Surrogate-model predictions for materials that may not exist (not simulated directly):

α-ZnAl2S4(110) with a tetragonal InGaSb2(112) [zincblende (110)] overlayer by ML-r²SCAN+rVV10 with HSE06 band edges → valence offset (film less substrate) 2.35 eV